Estimated by a model fitted to DFT

Within ML-predicted r²SCAN+rVV10, tetragonal Mo5Si3(100) on a hexagonal Be(10-10) substrate is found to have a work of separation of 4.05 J/m2.
fcc Cu(100) on a hexagonal Ru(10-10) substrate was studied in ML-predicted r²SCAN+rVV10, where its work of separation equals 3.98 J/m2.
cubic TiC(100) on a hcp Lu(0001) substrate was studied in ML-predicted r²SCAN+rVV10, where its work of separation equals 3.16 J/m2.
hcp Er(0001) on a trigonal TiSe2(0001) substrate was studied in ML-predicted r²SCAN+rVV10, where its work of separation equals 2.95 J/m2.
Within ML-predicted r²SCAN+rVV10, cubic AlP(110) on a tetragonal AlGaAs2(112) [zincblende (110)] substrate is found to have a work of separation of 2.06 J/m2.
Within ML-predicted r²SCAN+rVV10, cubic ZrIr3(110) on a tetragonal YB4(100) substrate is found to have a work of separation of 4.36 J/m2.
Within ML-predicted r²SCAN+rVV10, cubic Ni3Ge(110) on a cubic Bi4Si3O12(110) substrate (remark: this method failed a lab check: work of separation) is found to have a work of separation of 1.5 J/m2.
Within ML-predicted r²SCAN+rVV10, hexagonal NbAu2(11-20) on a tetragonal Fe2B(211) substrate is found to have a work of separation of 3.9 J/m2.
orthorhombic SrCO3(100) on a SiO2(101) [P41212] substrate was studied in ML-predicted r²SCAN+rVV10, where its work of separation equals 2.44 J/m2.
P63/mmc WSe2(0001) on I4/mmm Sr2ZnN2(001) was studied in ML-predicted r²SCAN+rVV10, where its work of separation equals 0.51 J/m2.
hexagonal NiAs(10-10) on a monoclinic Ba3As14(010) substrate was studied in ML-predicted r²SCAN+rVV10 (remark: this method failed a lab check: work of separation), where its work of separation equals 0.55 J/m2.
hexagonal Ti3Se4(11-20) on a tetragonal Ta4N5(100) substrate was studied in ML-predicted r²SCAN+rVV10, where its work of separation equals 1.36 J/m2.
α-Pt2Si(112) on a tetragonal LaOCl(001) substrate was studied in ML-predicted r²SCAN+rVV10 (remark: this method failed a lab check: work of separation), where its work of separation equals 0.38 J/m2.
cubic Nb3Ge(111) on a rhombohedral Pt2Te3(0001) substrate was studied in ML-predicted r²SCAN+rVV10, where its work of separation equals 2.26 J/m2.
Within ML-predicted r²SCAN+rVV10, cubic Ir(111) on a monoclinic Zn3Mo2O9(001) substrate (remark: this method failed a lab check: work of separation) is found to have a work of separation of 1.26 J/m2.
tetragonal Ti4O5(001) on a cubic MgPd(100) substrate was studied in ML-predicted r²SCAN+rVV10, where its work of separation equals 2.15 J/m2.
Fd-3m ScNi2(111) on P63/mmc Zr(0001) was studied in ML-predicted r²SCAN+rVV10, where its work of separation equals 4.38 J/m2.
orthorhombic ScGe2(010) on a monoclinic HgCdO2(11-1) substrate was studied in ML-predicted r²SCAN+rVV10 (remark: this method failed a lab check: work of separation), where its work of separation equals 2.73 J/m2.
monoclinic TaSb2(10-1) on a cubic HoTl(100) substrate was studied in ML-predicted r²SCAN+rVV10, where its work of separation equals 2.43 J/m2.
α-Pt2Si(101) on a bcc Mo(110) substrate was studied in ML-predicted r²SCAN+rVV10, where its work of separation equals 3.88 J/m2.
monoclinic CuAl(001) on a cubic ScNiSb(100) substrate was studied in ML-predicted r²SCAN+rVV10 (remark: this method failed a lab check: work of separation), where its work of separation equals 2.56 J/m2.
tetragonal NbP(001) on a cubic GaP(110) substrate was studied in ML-predicted r²SCAN+rVV10 (remark: this method failed a lab check: work of separation), where its work of separation equals 2.72 J/m2.
Within ML-predicted r²SCAN+rVV10, P63/mmc AuSn(0001) on Pnnm RuSb2(010) (remark: this method failed a lab check: work of separation) is found to have a work of separation of 1.43 J/m2.
cubic TiIr3(100) on a monoclinic LaTaO4(001) substrate was studied in ML-predicted r²SCAN+rVV10 (remark: this method failed a lab check: work of separation), where its work of separation equals 1.76 J/m2.
Within ML-predicted r²SCAN+rVV10, Fmmm Rb2P3(111) on Fd-3m C(111) is found to have a work of separation of 1.6 J/m2.
Within ML-predicted r²SCAN+rVV10, hexagonal Pd2Si(0001) on a fcc Co(111) substrate is found to have a work of separation of 3.51 J/m2.
hexagonal Nb2GaC(0001) on a hexagonal YGa2(0001) substrate was studied in ML-predicted r²SCAN+rVV10, where its work of separation equals 3.7 J/m2.
hexagonal BaAgP(10-10) on a monoclinic CaGa4O7(100) substrate was studied in ML-predicted r²SCAN+rVV10, where its work of separation equals 0.96 J/m2.
tetragonal Ti5Te4(100) on a tetragonal HfO2(100) substrate was studied in ML-predicted r²SCAN+rVV10 (remark: this method failed a lab check: work of separation), where its work of separation equals 0.84 J/m2.
Within ML-predicted r²SCAN+rVV10, bcc Nb(110) on a bcc W(111) substrate is found to have a work of separation of 4.83 J/m2.
Within ML-predicted r²SCAN+rVV10, tetragonal MnPd(110) on an orthorhombic TiGe2(010) substrate is found to have a work of separation of 2.63 J/m2.
Within ML-predicted r²SCAN+rVV10, cubic YbHg(110) on a hexagonal MgB2(0001) substrate is found to have a work of separation of 3.13 J/m2.